Estimated by a model fitted to DFT

{"compound": "cubic GaSb(110) grown on tetragonal AlInAs2(100) [zincblende (110)]", "method": "ML-predicted r²SCAN+rVV10", "work of separation [J/m²]": 1.58}
{"compound": "tetragonal Sn(100) grown on trigonal BaSb2O6(11-20)", "method": "ML-predicted r²SCAN+rVV10", "remark": "this method failed a lab check: work of separation", "work of separation [J/m²]": 1.16}
{"compound": "Na(110) coating on corundum-type Ga2O3(0001)", "method": "ML-predicted r²SCAN+rVV10", "remark": "this method failed a lab check: a work of adhesion's change between two substrates", "work of separation [J/m²]": 1.5}
{"compound": "monoclinic InTaO4(010) grown on trigonal MgI2(0001)", "method": "ML-predicted r²SCAN+rVV10", "work of separation [J/m²]": 0.31}
{"compound": "orthorhombic Ni2Ge(001) grown on cubic ScB12(110)", "method": "ML-predicted r²SCAN+rVV10", "work of separation [J/m²]": 4.42}
{"compound": "P4/nmm SnO(001) on P-3m1 Sm2O2S(01-11)", "method": "ML-predicted r²SCAN+rVV10", "work of separation [J/m²]": 0.37}
{"compound": "cubic ScNiBi(110) grown on monoclinic BaBiO3(010)", "method": "ML-predicted r²SCAN+rVV10", "work of separation [J/m²]": 2.55}
{"compound": "Y(0001) on Mo2N(101) (anti-anatase structure)", "method": "ML-predicted r²SCAN+rVV10", "remark": "this method has passed no lab check, and failed one on pairs that react", "work of separation [J/m²]": 3.96}
{"compound": "bcc W(110) grown on orthorhombic Mo2C(010)", "method": "ML-predicted r²SCAN+rVV10", "work of separation [J/m²]": 5.42}
{"compound": "I4/mmm WSi2(110) on Fm-3m LaH2(111)", "method": "ML-predicted r²SCAN+rVV10", "work of separation [J/m²]": 2.43}
{"compound": "trigonal CaMg2N2(0001) grown on cubic CdTe(110)", "method": "ML-predicted r²SCAN+rVV10", "work of separation [J/m²]": 0.54}
{"compound": "tetragonal Mo5Si3(110) grown on orthorhombic Sn2S3(001)", "method": "ML-predicted r²SCAN+rVV10", "remark": "this method failed a lab check: work of separation", "work of separation [J/m²]": 2.15}
{"compound": "rhombohedral Ni3S2(01-12) grown on hexagonal Nb3S4(11-20)", "method": "ML-predicted r²SCAN+rVV10", "work of separation [J/m²]": 1.35}
{"compound": "tetragonal YPO4(100) grown on trigonal Te(10-10)", "method": "ML-predicted r²SCAN+rVV10", "work of separation [J/m²]": 0.34}
{"compound": "I4/mmm TiGa3(112) on P63/mmc PtSb(10-10)", "method": "ML-predicted r²SCAN+rVV10", "work of separation [J/m²]": 1.65}
{"compound": "trigonal SiTe2(01-11) grown on trigonal Sb2Te(0001)", "method": "ML-predicted r²SCAN+rVV10", "work of separation [J/m²]": 0.25}
{"compound": "tetragonal WSi2(110) grown on hexagonal K3As(10-10)", "method": "ML-predicted r²SCAN+rVV10", "remark": "this method failed a lab check: work of separation", "work of separation [J/m²]": 0.97}
{"compound": "Pm-3n Nb3Pt(110) on P63/mmc Cr2AlC(0001)", "method": "ML-predicted r²SCAN+rVV10", "work of separation [J/m²]": 4.77}
{"compound": "cubic LiBr(100) grown on cubic Mg2Sn(110)", "method": "ML-predicted r²SCAN+rVV10", "work of separation [J/m²]": 0.34}
{"compound": "tetragonal PrOCl(001) grown on orthorhombic BaZnOS(010)", "method": "ML-predicted r²SCAN+rVV10", "work of separation [J/m²]": 0.46}
{"compound": "P-3m1 TiSe2(0001) on R-3m RbLaO2(0001)", "method": "ML-predicted r²SCAN+rVV10", "remark": "this method failed a lab check: work of separation", "work of separation [J/m²]": 0.41}
{"compound": "V(110) on WSi2(001) (molybdenum disilicide structure)", "method": "ML-predicted r²SCAN+rVV10", "remark": "this method has passed no lab check, and failed one on pairs that react", "work of separation [J/m²]": 4.81}
{"compound": "I41/amd Sn(100) on Fm-3m LaH2(110)", "method": "ML-predicted r²SCAN+rVV10", "work of separation [J/m²]": 1.3}
{"compound": "L21 Co2FeAl(110) grown on cubic RuSi(110)", "method": "ML-predicted r²SCAN+rVV10", "remark": "this method failed a lab check: work of separation", "work of separation [J/m²]": 4.18}